Surrogate-model predictions

With ML-predicted r2SCAN+rVV10, we obtain for a tetragonal WSi₂(001)/tetragonal BaO₂(001) stack (remark: this method failed a lab check: work of separation) an ideal work of separation of 2.08 J m-2.

Calculations on a cubic PtAl(100)/hexagonal Nb₃Te₄(101̄0) stack with ML-predicted r2SCAN+rVV10 yield an ideal work of separation of 1.5 J m-2.

With ML-predicted r2SCAN+rVV10, we obtain for a face-centered cubic Pd(100)/monoclinic Y₂GeO₅(201̄) stack (remark: this method failed a lab check: work of separation) an ideal work of separation of 1.25 J m-2.

Calculations on a TaN(101̄0) (P6̄2m)/orthorhombic YGe₃(021) stack with ML-predicted r2SCAN+rVV10 yield an ideal work of separation of 2.65 J m-2.

With ML-predicted r2SCAN+rVV10, we obtain for the interface between Ce(001) and CaF₂(111) (remark: this method failed a lab check: a work of adhesion's change between two substrates) an ideal work of separation of 0.69 J m-2.

With ML-predicted r2SCAN+rVV10, we obtain for Fm-3m Co2FeAl(111) on I4/mmm Sr2ZnN2(110) (remark: this method failed a lab check: work of separation) an ideal work of separation of 2.34 J m-2.

Calculations on Fm-3m PtSn2(111) on I4/mmm La2BiO2(103) with ML-predicted r2SCAN+rVV10 yield an ideal work of separation of 0.94 J m-2.

With ML-predicted r2SCAN+rVV10, we obtain for Fm-3m TbAs(100) on Fd-3m Ge(110) (remark: this method failed a lab check: work of separation) an ideal work of separation of 1.08 J m-2.